rhombohedral K4CdBi2 [R-3m, rhombohedral]; ML-r²SCAN; shear modulus: 5 GPa
monoclinic ScGdAs2O8 [P2/c, monoclinic]; ML-r²SCAN; conduction-band effective mass: 0.9 m0